A fitted model's guesses for real and hypothetical materials (not simulated directly).

| formula | symmetry | functional | bulk modulus B$_{0}$ [GPa] |
|---|---|---|---|
| Ag2HgSnTe2Se2 | C2 | ML-DFT (r2SCAN) | 40.6 |
| La2MgIr4Ga3 | P-4m2 | ML-DFT (r2SCAN) | 134 |
| BaMgNi$_{2}$ | Pnma | ML-DFT (r2SCAN) | 42.7 |
| Al6In2Te8Se3S | Cc | ML-DFT (r2SCAN) | 25.0 |